ML estimates (not calculations):

Q: What does ML-r2SCAN+rVV10 with HSE06 band edges give for a Te-on-Cd antisite defect in CdCo2Te4 (space group I-4, tetragonal) (Δμ at the growth limit of lowest defect ΔHf) (remark: further charges may be stable)?
A: The defect formation energy E^f for a mid-gap Fermi level is 1.29 eV.

Task: estimate the ML-r2SCAN with HSE06 band edges result for S incorporated on the O sublattice in TeO2 (space group P4_12_12, tetragonal) (Δμ at the growth limit of lowest defect ΔHf) (remark: further charges may be stable).
Answer: defect formation energy E^f for a mid-gap Fermi level 2.03 eV

Q: What does ML-r2SCAN with HSE06 band edges give for Pu incorporated on the Zr sublattice in ZrFe2O4 (space group P4_2/mbc, tetragonal) (Δμ at the growth limit of lowest defect ΔHf) (remark: further charges may be stable)?
A: The defect formation energy E^f for a mid-gap Fermi level is 0.32 eV.

Task: estimate the ML-r2SCAN with HSE06 band edges result for a vacancy on the Ta sublattice in AlTaO4 (space group I4_1md, tetragonal) (Δμ at the growth limit of lowest defect ΔHf) (remark: further charges may be stable).
Answer: defect formation energy E^f for a mid-gap Fermi level 5.92 eV

Q: What does ML-r2SCAN with HSE06 band edges give for O incorporated on the Se sublattice in BiRhSe (space group P2_13, cubic) (Δμ at the growth limit of lowest defect ΔHf) (remark: further charges may be stable)?
A: The defect formation energy E^f for a mid-gap Fermi level is 1.58 eV.

Q: What does ML-r2SCAN with HSE06 band edges give for La on Y's site in Y2SiO5 (space group P21/c) (in the growth that favours it most) (remark: further charges may be stable)?
A: The defect formation energy E^f for a mid-gap Fermi level is 0.29 eV.

Task: estimate the ML model of the study of a defect (r2SCAN, against HSE06's band edges, with one trapped carrier's self-interaction removed) result for C incorporated on the N sublattice in NaInSi2N4 (space group Pbca, orthorhombic) (remark: further charges may be stable).
Answer: formation energy of the defect with the Fermi level at mid-gap, under growth conditions that favour it 2.81 eV

Q: What does an ML model of the study of a defect (r2SCAN, against HSE06's band edges, with one trapped carrier's self-interaction removed) give for As incorporated on the Se sublattice in Cu2MgSiSe3S (space group Cm, monoclinic) (remark: further charges may be stable)?
A: The formation energy of the defect with the Fermi level at mid-gap, under growth conditions that favour it is 0.85 eV.

Task: estimate the ML-r2SCAN+rVV10 with HSE06 band edges result for Nb incorporated on the Te sublattice in Cs2Cd2Te3 (space group P2_12_12_1, orthorhombic) (Δμ at the growth limit of lowest defect ΔHf) (remark: further charges may be stable).
Answer: defect formation energy E^f for a mid-gap Fermi level 3.51 eV

Task: estimate the ML-r2SCAN+rVV10 with HSE06 band edges result for a Bi-on-Ga antisite defect in Bi3GaTe2Se8 (space group C2/m, monoclinic) (Δμ at the growth limit of lowest defect ΔHf) (remark: further charges may be stable).
Answer: defect formation energy E^f for a mid-gap Fermi level 0.22 eV

Q: What does ML-r2SCAN with HSE06 band edges give for a vacancy on the O sublattice in Ca5BaO6 (space group C2/m, monoclinic) (Δμ at the growth limit of lowest defect ΔHf) (remark: further charges may be stable)?
A: The defect formation energy E^f for a mid-gap Fermi level is -0.34 eV.

Q: What does an ML model of the study of a defect (r2SCAN+rVV10, against HSE06's band edges) give for O incorporated on the Se sublattice in WSe2 (space group P6_3/mmc, hexagonal) (remark: further charges may be stable)?
A: The formation energy of the defect with the Fermi level at mid-gap, under growth conditions that favour it is 0.64 eV.

Q: What does ML-r2SCAN with HSE06 band edges give for V on Se's site in Na7PuV2Ni2Se8S2 (space group P-1) (in the growth that favours it most) (remark: further charges may be stable)?
A: The defect formation energy E^f for a mid-gap Fermi level is 3.12 eV.

Task: estimate the ML-r2SCAN with HSE06 band edges result for vanadium incorporated on the Ta sublattice in Sr2DyTaO6 (space group R3, rhombohedral) (Δμ at the growth limit of lowest defect ΔHf) (remark: further charges may be stable).
Answer: defect formation energy E^f for a mid-gap Fermi level 0.96 eV

Q: What does an ML model of the study of a defect (r2SCAN, against HSE06's band edges) give for interstitial H in AlP (space group F-43m) (remark: further charges may be stable)?
A: The formation energy of the defect with the Fermi level at mid-gap, under growth conditions that favour it is 1.94 eV.

Q: What does ML-r2SCAN with HSE06 band edges give for O incorporated on the S sublattice in GeS2 (space group I-42d, tetragonal) (Δμ at the growth limit of lowest defect ΔHf) (remark: further charges may be stable)?
A: The defect formation energy E^f for a mid-gap Fermi level is 0.45 eV.

Q: What does an ML model of the study of a defect (r2SCAN+rVV10, against HSE06's band edges) give for interstitial H in Cu5Be2B5Te12 (space group I-4) (remark: further charges may be stable)?
A: The formation energy of the defect with the Fermi level at mid-gap, under growth conditions that favour it is 0.98 eV.

Task: estimate the ML model of the study of a defect (r2SCAN+rVV10, against HSE06's band edges) result for S incorporated on the P sublattice in InP (space group F-43m, cubic) (remark: further charges may be stable).
Answer: formation energy of the defect with the Fermi level at mid-gap, under growth conditions that favour it -0.05 eV

Q: What does ML-r2SCAN+rVV10 with HSE06 band edges give for Mg incorporated on the Cd sublattice in Cd2Ge2As3P (space group C2, monoclinic) (Δμ at the growth limit of lowest defect ΔHf) (remark: further charges may be stable)?
A: The defect formation energy E^f for a mid-gap Fermi level is 0.19 eV.

Task: estimate the ML-r2SCAN with HSE06 band edges result for a vacancy on the Zn sublattice in Zn2OS (space group R3m, rhombohedral) (Δμ at the growth limit of lowest defect ΔHf) (remark: further charges may be stable).
Answer: defect formation energy E^f for a mid-gap Fermi level 2.56 eV

Task: estimate the ML-r2SCAN+rVV10 with HSE06 band edges result for Eu on Zn's site in CsTbZnSe3 (space group Cmcm) (in the growth that favours it most) (remark: further charges may be stable).
Answer: defect formation energy E^f for a mid-gap Fermi level 1.51 eV

Task: estimate the ML-r2SCAN with HSE06 band edges result for Ge on N's site in CaGe7N10 (space group P42mc) (in the growth that favours it most) (remark: further charges may be stable).
Answer: defect formation energy E^f for a mid-gap Fermi level 2.84 eV

Q: What does ML-r2SCAN+rVV10 with HSE06 band edges give for a vacancy on the Be sublattice in HfBe2Zn8SnS14 (space group C2, monoclinic) (Δμ at the growth limit of lowest defect ΔHf) (remark: further charges may be stable)?
A: The defect formation energy E^f for a mid-gap Fermi level is 1.54 eV.

Q: What does ML-r2SCAN+rVV10 with HSE06 band edges give for O incorporated on the Se sublattice in Nb2Se9 (space group P-1, triclinic) (Δμ at the growth limit of lowest defect ΔHf) (remark: further charges may be stable)?
A: The defect formation energy E^f for a mid-gap Fermi level is 1.95 eV.

Q: What does an ML model of the study of a defect (r2SCAN, against HSE06's band edges) give for the Na interstitial in Cu6Mg3Sn3Se4S8 (space group Cm, monoclinic) (remark: further charges may be stable)?
A: The formation energy of the defect with the Fermi level at mid-gap, under growth conditions that favour it is 1.32 eV.

Task: estimate the ML model of the study of a defect (r2SCAN, against HSE06's band edges) result for interstitial Fe in Hf7SiO16 (space group P1) (remark: further charges may be stable).
Answer: formation energy of the defect with the Fermi level at mid-gap, under growth conditions that favour it 2.32 eV

Task: estimate the ML-r2SCAN+rVV10 with HSE06 band edges result for S vacancy in In8Ag8Te4Se9S3 (space group C2) (in the growth that favours it most) (remark: further charges may be stable).
Answer: defect formation energy E^f for a mid-gap Fermi level 1.21 eV

Task: estimate the ML-r2SCAN+rVV10 with HSE06 band edges result for O incorporated on the As sublattice in Rb2KAg3As2 (space group R-3m, rhombohedral) (Δμ at the growth limit of lowest defect ΔHf) (remark: further charges may be stable).
Answer: defect formation energy E^f for a mid-gap Fermi level 1.99 eV

Task: estimate the ML-r2SCAN with HSE06 band edges result for interstitial O in TiW2O8 (space group P2_13, cubic) (Δμ at the growth limit of lowest defect ΔHf) (remark: further charges may be stable).
Answer: defect formation energy E^f for a mid-gap Fermi level 1.97 eV

Q: What does ML-r2SCAN with HSE06 band edges give for a vacancy on the Mg sublattice in Mg2NCl (space group I4_1/amd, tetragonal) (Δμ at the growth limit of lowest defect ΔHf) (remark: further charges may be stable)?
A: The defect formation energy E^f for a mid-gap Fermi level is 3.53 eV.

Q: What does ML-r2SCAN+rVV10 with HSE06 band edges give for N on Te's site in Cu2InAlTe4 (space group I-42m) (in the growth that favours it most) (remark: further charges may be stable)?
A: The defect formation energy E^f for a mid-gap Fermi level is 3.31 eV.

Task: estimate the ML-r2SCAN with HSE06 band edges result for Cl on S's site in Ag3PS4 (space group Pmn21) (in the growth that favours it most) (remark: further charges may be stable).
Answer: defect formation energy E^f for a mid-gap Fermi level 1.13 eV